Estimates only: a machine-learned model predicted what each named method would give, and no value below is a calculation or measurement. Some random noise has been added.

The ML-DFT (r2SCAN) functional places the interfacial segregation energy (energy at the preferred interface site, taking the semiconductor interior as zero) for one ruthenium atom in an interstitial position at the interface that Si(111) forms with NbB (relaxed from COD 1511254) (remark: an idealized interface) at -2.6 eV.
For reference, the ML-hybrid DFT (HSE06) complex binding energy (neutral defects, positive if bound) for sodium in an interstitial position complexed with fluorine incorporated on the oxygen sublattice in bromellite (BeO) is 1.3 eV.
When La$_2$SiO$_5$(100) covered first with 7.6e14 fluorine atoms per square centimetre and then with Cu(111) (remark: this method failed a lab check: a work of adhesion's change between two substrates) is treated with ML-r²SCAN+rVV10, the relaxed work of separation is 1.0 J m⁻².
The ML-hybrid DFT (HSE06) data give the total association energy (energy released when the vacancy and all dopants come together, all species neutral) for a vacant site bordered by one B and two Ga in substitutional positions in Si-I as 3.54 eV.
Within the ML-DFT (r2SCAN) approximation, the relaxed work of adhesion for a film of Bi(0001) on VC(001) with fluorine impurities at 2.9e14 cm⁻² at the interface (remark: not checked against measurements) takes the value 0.19 J m⁻².
The ML-DFT (r2SCAN) data give the segregation energy per atom (most stable interface position minus a position inside the semiconductor) for zinc at an interstitial site where YIn$_3$ (relaxed from COD 1539399) meets Si(110) (remark: an idealized interface) as -2.45 eV.
The interface segregation energy for an interface between amorphous Y$_{0.6}$B$_{0.4}$O$_{1.5}$ and Si(100) containing one boron atom in an interstitial position (remark: an idealized interface; a learned potential made the glass), according to ML-DFT (r2SCAN), is -1.0 eV.
With ML-hybrid DFT (HSE06), the E_bind (neutral defects, energy released on pairing) for the (Be(B) + Si(N)) complex in c-boron nitride is 1.93 eV.
Entry for In(101) on Mo$_2$N(100) with fluorine impurities at 3.0e14 cm⁻² where the two meet (remark: not checked against measurements): ML-DFT (r2SCAN) relaxed work of separation (impurity left on the energetically preferred surface) = 1.1 J m⁻².
We consider CuZn(110) on Ni$_2$B(101) with 12.6 chlorine atoms per square nanometre where the two meet (remark: this method has passed no lab check, and failed one on pairs that react), for which the ML-r²SCAN+rVV10 film-substrate work of separation (including relaxation, with the impurity remaining on the surface where it is more stable) is 1.9 J m⁻².
System: the nitrogen-on-Ge substitution sitting between the Sn film and the Ge(100) surface (remark: an idealized interface); functional: ML-DFT (r2SCAN); segregation energy per dopant atom: about -1.7 eV.
Based on ML-hybrid DFT (HSE06), the complex binding energy (energy released on pairing) for neutral pair from neutral constituents for N on O's site next to interstitial Au in anatase TiO2 (I41/amd) is estimated at 0.83 eV.
In this work, the complex binding energy for neutral pair from neutral constituents (energy released on pairing) for the gold–nitrogen complex (Au_Y–N_i) in cubic yttrium sesquioxide at the ML-hybrid DFT (HSE06) level is 1.4 eV.
Q: What is the ML-hybrid DFT (HSE06) binding energy (positive if they attract) (between neutral defects) for a pair made of Br incorporated on the O sublattice and the Al interstitial in alpha-quartz SiO2? A: about -0.5 eV.
With exchange and correlation described by ML-r²SCAN+rVV10, the interfacial work of separation for the TiN(001)-on-SrF$_2$(110) interface carrying phosphorus impurities at 7.8e14 cm⁻² (remark: this method failed a lab check: a work of adhesion's change between two substrates) is about 0.34 J m⁻².
